A fitted model's guesses for possibly hypothetical materials

Calculations on LaCo3O6 [C2/m] with ML-r2SCAN+U yield an effective hole mass for density of states calculations of 8.1 m_0.
Calculations on Li2Pt2H5 [Imma] with ML-r²SCAN yield a minimum Drude plasma frequency over polarization directions of 2.06 eV.